Q: What does ML-HSE06 + spin-orbit coupling give for a Ga<sub>0.125</sub>In<sub>0.875</sub>As/Al<sub>0.0625</sub>Ga<sub>0.9375</sub>As<sub>0.3125</sub>Sb<sub>0.6875</sub> heterostructure, (001) orientation, at the in-plane lattice constant of Al<sub>0.4375</sub>Ga<sub>0.5625</sub>Sb (remark: this method failed a lab check)?
A: The electron barrier from the first layer into the second is 0.58 eV.

Q: What does ML-HSE06 + spin-orbit coupling give for an Al<sub>0.75</sub>In<sub>0.25</sub>Sb/Cd<sub>0.5625</sub>Hg<sub>0.4375</sub>Te heterostructure, (001) orientation, at the in-plane lattice constant of CdTe (remark: this method failed a lab check)?
A: The electron barrier from the first layer into the second is -0.85 eV.

Task: estimate the ML-HSE06 + spin-orbit coupling result for a Ga<sub>0.25</sub>Al<sub>0.75</sub>Sb/Ga<sub>0.75</sub>Al<sub>0.25</sub>Sb heterostructure, (110) orientation, at the in-plane lattice constant of Al<sub>0.1875</sub>Ga<sub>0.8125</sub>Sb (remark: this method failed a lab check).
Answer: electron barrier from the first layer into the second -0.25 eV

Q: What does ML-HSE06 + spin-orbit coupling give for GaAs/In0.1875Ga0.8125As0.1875P0.8125 on GaSb(001) (remark: this method failed a lab check)?
A: The electron barrier from the first layer into the second is 0.27 eV.

Task: estimate the ML-HSE06 + spin-orbit coupling result for Zn0.375Cd0.625Se/In0.5Ga0.5As on InAs(001) (remark: this method failed a lab check).
Answer: electron barrier from the first layer into the second -0.32 eV

Q: What does ML-HSE06 + spin-orbit coupling give for ZnSe/AlAs0.5625P0.4375 on GaAs(001) (remark: this method failed a lab check)?
A: The electron barrier from the first layer into the second is -0.08 eV.

Q: What does ML-HSE06 + spin-orbit coupling give for Zn0.4375Mg0.5625Se/In0.3125Al0.6875As0.75P0.25 on GaSb(001) (remark: this method failed a lab check)?
A: The electron barrier from the first layer into the second is -0.06 eV.

Q: What does ML-HSE06 + spin-orbit coupling give for an Al<sub>0.8125</sub>Ga<sub>0.1875</sub>As<sub>0.125</sub>P<sub>0.875</sub>/Ga<sub>0.6875</sub>In<sub>0.3125</sub>P heterostructure, (001) orientation, at the in-plane lattice constant of GaAs (remark: this method failed a lab check)?
A: The electron barrier from the first layer into the second is 0.43 eV.

Task: estimate the ML-HSE06 + spin-orbit coupling result for a Ga<sub>0.5</sub>In<sub>0.5</sub>Sb/In<sub>0.25</sub>Al<sub>0.375</sub>Ga<sub>0.375</sub>As<sub>0.1875</sub>Sb<sub>0.8125</sub> heterostructure, (001) orientation, at the in-plane lattice constant of In<sub>0.25</sub>Al<sub>0.75</sub>Sb (remark: this method failed a lab check).
Answer: electron barrier from the first layer into the second 0.19 eV

Q: What does ML-HSE06 + spin-orbit coupling give for a GaSb/In<sub>0.4375</sub>Al<sub>0.5625</sub>As<sub>0.75</sub>Sb<sub>0.25</sub> heterostructure, (001) orientation, at the in-plane lattice constant of Zn<sub>0.875</sub>Mg<sub>0.125</sub>Te (remark: this method failed a lab check)?
A: The electron barrier from the first layer into the second is -0.18 eV.

Q: What does ML-HSE06 + spin-orbit coupling give for an Al<sub>0.5625</sub>In<sub>0.4375</sub>As/GaSb heterostructure, (001) orientation, at the in-plane lattice constant of InP (remark: this method failed a lab check)?
A: The electron barrier from the first layer into the second is 0.30 eV.

Q: What does ML-HSE06 + spin-orbit coupling give for an In<sub>0.25</sub>Al<sub>0.1875</sub>Ga<sub>0.5625</sub>As/Ga<sub>0.0625</sub>Al<sub>0.9375</sub>As heterostructure, (110) orientation, at the in-plane lattice constant of GaAs (remark: this method failed a lab check)?
A: The electron barrier from the first layer into the second is 0.11 eV.

Task: estimate the ML-HSE06 + spin-orbit coupling result for a CdS/Al<sub>0.75</sub>Ga<sub>0.25</sub>As<sub>0.25</sub>Sb<sub>0.75</sub> heterostructure, (001) orientation, at the in-plane lattice constant of CdS<sub>0.6875</sub>Se<sub>0.3125</sub> (remark: this method failed a lab check).
Answer: electron barrier from the first layer into the second 1.04 eV

Task: estimate the ML-HSE06 + spin-orbit coupling result for a Ga<sub>0.25</sub>In<sub>0.75</sub>As/GaSb heterostructure, (110) orientation, at the in-plane lattice constant of InP (remark: this method failed a lab check).
Answer: electron barrier from the first layer into the second 0.79 eV

Task: estimate the ML-HSE06 + spin-orbit coupling result for a Ga<sub>0.3125</sub>In<sub>0.6875</sub>P/Ga<sub>0.5625</sub>In<sub>0.4375</sub>P heterostructure, (001) orientation, at the in-plane lattice constant of GaAs<sub>0.1875</sub>P<sub>0.8125</sub> (remark: this method failed a lab check).
Answer: electron barrier from the first layer into the second 0.19 eV

Task: estimate the ML-HSE06 + spin-orbit coupling result for a Ga<sub>0.5</sub>In<sub>0.5</sub>P/In<sub>0.3125</sub>Al<sub>0.6875</sub>As<sub>0.4375</sub>P<sub>0.5625</sub> heterostructure, (001) orientation, at the in-plane lattice constant of Al<sub>0.9375</sub>Ga<sub>0.0625</sub>As (remark: this method failed a lab check).
Answer: electron barrier from the first layer into the second -0.01 eV

Q: What does ML-HSE06 + spin-orbit coupling give for an AlSb<sub>0.6875</sub>As<sub>0.3125</sub>/In<sub>0.25</sub>Ga<sub>0.75</sub>As<sub>0.625</sub>Sb<sub>0.375</sub> heterostructure, (001) orientation, at the in-plane lattice constant of InP (remark: this method failed a lab check)?
A: The electron barrier from the first layer into the second is -0.60 eV.

Q: What does ML-HSE06 + spin-orbit coupling give for In0.5625Ga0.4375As/In0.875Al0.125As on GaAs(001) (remark: this method failed a lab check)?
A: The electron barrier from the first layer into the second is -0.01 eV.

Q: What does ML-HSE06 + spin-orbit coupling give for Si0.53125Ge0.46875/In0.3125Al0.625Ga0.0625As0.375Sb0.625 on GaAs(001) (remark: this method failed a lab check)?
A: The electron barrier from the first layer into the second is 0.24 eV.

Q: What does ML-HSE06 + spin-orbit coupling give for a Ga<sub>0.5625</sub>In<sub>0.4375</sub>P/Ga<sub>0.875</sub>In<sub>0.125</sub>P heterostructure, (110) orientation, at the in-plane lattice constant of Ge (remark: this method failed a lab check)?
A: The electron barrier from the first layer into the second is 0.01 eV.

Task: estimate the ML-HSE06 + spin-orbit coupling result for an In<sub>0.5</sub>Ga<sub>0.5</sub>As<sub>0.1875</sub>Sb<sub>0.8125</sub>/Ga<sub>0.9375</sub>Al<sub>0.0625</sub>As heterostructure, (110) orientation, at the in-plane lattice constant of GaAs (remark: this method failed a lab check).
Answer: electron barrier from the first layer into the second 0.34 eV

Q: What does ML-HSE06 + spin-orbit coupling give for In0.6875Ga0.3125As0.5625Sb0.4375/AlAs on InP(001) (remark: this method failed a lab check)?
A: The electron barrier from the first layer into the second is 0.45 eV.

Task: estimate the ML-HSE06 + spin-orbit coupling result for In0.125Ga0.875As0.1875Sb0.8125/CdSe on InP(001) (remark: this method failed a lab check).
Answer: electron barrier from the first layer into the second -0.64 eV

Q: What does ML-HSE06 + spin-orbit coupling give for a Ga<sub>0.125</sub>In<sub>0.875</sub>Sb/Hg<sub>0.6875</sub>Cd<sub>0.3125</sub>Se<sub>0.1875</sub>Te<sub>0.8125</sub> heterostructure, (001) orientation, at the in-plane lattice constant of In<sub>0.625</sub>Al<sub>0.375</sub>Sb (remark: this method failed a lab check)?
A: The electron barrier from the first layer into the second is -0.42 eV.

Task: estimate the ML-HSE06 + spin-orbit coupling result for a Ge<sub>0.6875</sub>Si<sub>0.3125</sub>/Ge<sub>0.21875</sub>Si<sub>0.78125</sub> heterostructure, (001) orientation, at the in-plane lattice constant of Si<sub>0.75</sub>Ge<sub>0.25</sub> (remark: this method failed a lab check).
Answer: electron barrier from the first layer into the second -0.23 eV

Task: estimate the ML-HSE06 + spin-orbit coupling result for AlAs0.875P0.125/ZnS0.25Se0.75 on Ge(110) (remark: this method failed a lab check).
Answer: electron barrier from the first layer into the second -0.17 eV

Q: What does ML-HSE06 + spin-orbit coupling give for a Ga<sub>0.6875</sub>In<sub>0.3125</sub>As/In<sub>0.625</sub>Ga<sub>0.375</sub>As<sub>0.5625</sub>Sb<sub>0.4375</sub> heterostructure, (001) orientation, at the in-plane lattice constant of InP (remark: this method failed a lab check)?
A: The electron barrier from the first layer into the second is 0.14 eV.

Task: estimate the ML-HSE06 + spin-orbit coupling result for In0.3125Al0.6875As/Al0.75Ga0.25Sb on GaSb(001) (remark: this method failed a lab check).
Answer: electron barrier from the first layer into the second 0.61 eV

Task: estimate the ML-HSE06 + spin-orbit coupling result for a GaAs/In<sub>0.5625</sub>Al<sub>0.25</sub>Ga<sub>0.1875</sub>As<sub>0.1875</sub>P<sub>0.8125</sub> heterostructure, (110) orientation, at the in-plane lattice constant of GaSb (remark: this method failed a lab check).
Answer: electron barrier from the first layer into the second 0.45 eV

Q: What does ML-HSE06 + spin-orbit coupling give for a Ge<sub>0.46875</sub>Si<sub>0.53125</sub>/GaAs heterostructure, (110) orientation, at the in-plane lattice constant of GaAs (remark: this method failed a lab check)?
A: The electron barrier from the first layer into the second is 0.15 eV.

Task: estimate the ML-HSE06 + spin-orbit coupling result for a Ga<sub>0.25</sub>In<sub>0.75</sub>P/Cd<sub>0.5</sub>Zn<sub>0.5</sub>Se heterostructure, (110) orientation, at the in-plane lattice constant of Hg<sub>0.5</sub>Mg<sub>0.5</sub>S (remark: this method failed a lab check).
Answer: electron barrier from the first layer into the second -0.12 eV

Q: What does ML-HSE06 + spin-orbit coupling give for a ZnSe/Mg<sub>0.0625</sub>Zn<sub>0.9375</sub>S heterostructure, (110) orientation, at the in-plane lattice constant of In<sub>0.125</sub>Ga<sub>0.875</sub>As (remark: this method failed a lab check)?
A: The electron barrier from the first layer into the second is -0.02 eV.